Estimates, from a fitted model

# ML-estimated Young modulus [GPa]
Hf0.7Zr0.3SiO4 = 281
Ti3Si0.68Ge0.32C2 = 324
In0.64Ga0.282Al0.018Fe0.06Sb = 59
BaNiPbO4 = 109
K5LaSi2Br2O13 = 49.3
Pr0.25Co0.75N = 191
Mg17Ga12 = 61
GeInMo = 196
Ge2Nb2O = 180
TiC0.86N0.06O0.04 = 444
Y0.5Zr0.5B2 = 430
Ti6CoSiC4 = 322
C6H4IN2 [C2/c] = 14.6
BBrF6 = 17.3
Er2Gd2Lu2Ge6O21 = 146
CrC0.105B0.035N0.77 = 390